Estimates for ideal, clean interfaces

Mg(0001)/Co$_{2}$Si(101) interface | surrogate r2SCAN+rVV10 | work of separation 2.86 J/m²